Predictions of a model fitted to DFT for materials that may not exist.

Calculations on the (001) surface of LuMoGe (Cmcm) with ML-r2SCAN meta-GGA yield a surface energy σ of 1.86 J m⁻².
Calculations on Co₂GaRu (111) (No. 225) with ML-r2SCAN meta-GGA yield a surface energy σ of 2.32 J m⁻².
Calculations on Gd₂N₄OSiTh (110) (No. 36) with ML-r2SCAN meta-GGA yield a surface energy σ of 1.35 J m⁻².
With ML-r2SCAN meta-GGA, we obtain for Al₂Au₄Mn (100) (No. 139) a surface energy σ of 1.06 J m⁻².
Calculations on IrRhSb (011) (No. 62) with ML-r2SCAN meta-GGA yield a surface energy σ of 1.27 J m⁻².
With ML-r²SCAN+rVV10, we obtain for O₇Ta₂W (20-1) (No. 12) a surface energy σ of 1.22 J m⁻².
Calculations on the (20-1) surface of K3Co2AlO6 (C2/m) with ML-r2SCAN meta-GGA yield a surface energy σ of 0.75 J m⁻².
With ML-r2SCAN meta-GGA, we obtain for ordered PaI₁.₅Br₀.₅ (001) (No. 31) a surface energy σ of 0.04 J m⁻².